Approximate values from a learned model for known or invented materials

With ML-r2SCAN with HSE06 band edges, we obtain for NbB on c-BN(001) (remark: this method failed a lab check) an n-type SBH of 3.07 eV.
With ML-r2SCAN with HSE06 band edges, we obtain for CrP2 on AlSb(001) (remark: this method failed a lab check) an n-type SBH of 0.99 eV.
Calculations on Y5Si3 on β-Ga2O3(100) with ML-r2SCAN with HSE06 band edges (remark: this method failed a lab check) yield an n-type SBH of 0.06 eV.
Calculations on TaSi<sub>2</sub> on H-terminated diamond(110) with ML-r2SCAN with HSE06 band edges (remark: this method failed a lab check) yield an n-type SBH of 4.91 eV.
Calculations on V<sub>5</sub>Si<sub>3</sub> on CdTe(001) with ML-r2SCAN with HSE06 band edges (remark: this method failed a lab check) yield an n-type SBH of 0.41 eV.
With ML-r2SCAN with HSE06 band edges, we obtain for TiAl on Si(110) (remark: this method failed a lab check) an n-type SBH of 0.31 eV.
Calculations on Nb6C5 on ZnS(001) with ML-r2SCAN with HSE06 band edges (remark: this method failed a lab check) yield an n-type SBH of 1.01 eV.
With ML-r2SCAN with HSE06 band edges, we obtain for Hf<sub>5</sub>Sn<sub>3</sub> on AlGaAs<sub>2</sub>(001) (remark: this method failed a lab check) an n-type SBH of 0.84 eV.
Calculations on TaGe<sub>2</sub> on 4H-SiC(000-1) with ML-r2SCAN with HSE06 band edges (remark: this method failed a lab check) yield an n-type SBH of 1.82 eV.
With ML-r2SCAN with HSE06 band edges, we obtain for YB<sub>2</sub> on Ge(001) (remark: this method failed a lab check) an n-type SBH of 0.39 eV.
Calculations on ScGe on GaSb(110) with ML-r2SCAN with HSE06 band edges (remark: this method failed a lab check) yield an n-type SBH of 0.25 eV.
Calculations on Sc5Si3 on AlN(000-1) with ML-r2SCAN with HSE06 band edges (remark: this method failed a lab check) yield an n-type SBH of 2.36 eV.
With ML-r2SCAN with HSE06 band edges, we obtain for Hf<sub>5</sub>Si<sub>3</sub> on Si(111), with As segregated at the interface (remark: this method failed a lab check) an n-type SBH of 0.40 eV.
Calculations on YPt<sub>3</sub> on diamond(001) with ML-r2SCAN with HSE06 band edges (remark: this method failed a lab check) yield an n-type SBH of 4.40 eV.
Calculations on Ti<sub>3</sub>AlC<sub>2</sub> on Si(001), with S segregated at the interface with ML-r2SCAN with HSE06 band edges (remark: this method failed a lab check) yield an n-type SBH of 0.34 eV.
Calculations on Nb<sub>3</sub>Sn on GaN(000-1) with ML-r2SCAN with HSE06 band edges (remark: this method failed a lab check) yield an n-type SBH of 0.79 eV.
Calculations on ZrZn<sub>2</sub> on 4H-SiC(000-1) with ML-r2SCAN with HSE06 band edges (remark: this method failed a lab check) yield an n-type SBH of 1.61 eV.
Calculations on Ti<sub>2</sub>Pd<sub>3</sub> on GaN(000-1) with ML-r2SCAN with HSE06 band edges (remark: this method failed a lab check) yield an n-type SBH of 0.85 eV.
With ML-r2SCAN with HSE06 band edges, we obtain for Y<sub>5</sub>Ge<sub>3</sub> on AlN(10-10) (remark: this method failed a lab check) an n-type SBH of 2.30 eV.
Calculations on ZrNi<sub>3</sub> on Si(001), with Mo segregated at the interface with ML-r2SCAN with HSE06 band edges (remark: this method failed a lab check) yield an n-type SBH of 0.41 eV.
Calculations on Zr<sub>3</sub>Si<sub>2</sub> on 4H-SiC(000-1) with ML-r2SCAN with HSE06 band edges (remark: this method failed a lab check) yield an n-type SBH of 1.26 eV.
Calculations on Ru<sub>2</sub>Si on SiGe(110) with ML-r2SCAN with HSE06 band edges (remark: this method failed a lab check) yield an n-type SBH of 0.73 eV.
With ML-r2SCAN with HSE06 band edges, we obtain for Hf<sub>5</sub>Si<sub>3</sub> on InGaP<sub>2</sub>(110) (remark: this method failed a lab check) an n-type SBH of 0.77 eV.
With ML-r2SCAN with HSE06 band edges, we obtain for LaRh<sub>3</sub> on diamond(001) (remark: this method failed a lab check) an n-type SBH of 4.17 eV.
With ML-r2SCAN with HSE06 band edges, we obtain for PdCu<sub>3</sub> on GaSb(110) (remark: this method failed a lab check) an n-type SBH of 0.35 eV.
Calculations on Pd2As on GaAs(001) with ML-r2SCAN with HSE06 band edges (remark: this method failed a lab check) yield an n-type SBH of 0.80 eV.
Calculations on Nb<sub>5</sub>Sb<sub>4</sub> on GaAs(110) with ML-r2SCAN with HSE06 band edges (remark: this method failed a lab check) yield an n-type SBH of 0.70 eV.
With ML-r2SCAN with HSE06 band edges, we obtain for Y<sub>5</sub>Sn<sub>3</sub> on AlSb(110) (remark: this method failed a lab check) an n-type SBH of 0.71 eV.
Calculations on Be<sub>5</sub>Au on ZnO(000-1) with ML-r2SCAN with HSE06 band edges (remark: this method failed a lab check) yield an n-type SBH of 0.05 eV.
With ML-r2SCAN with HSE06 band edges, we obtain for Nb<sub>3</sub>Ga<sub>2</sub> on Cd<sub>2</sub>SeTe(001) (remark: this method failed a lab check) an n-type SBH of 0.06 eV.
Calculations on CoAl on Ge(111) with ML-r2SCAN with HSE06 band edges (remark: this method failed a lab check) yield an n-type SBH of 0.57 eV.
With ML-r2SCAN with HSE06 band edges, we obtain for NiAs on AlN(10-10) (remark: this method failed a lab check) an n-type SBH of 2.78 eV.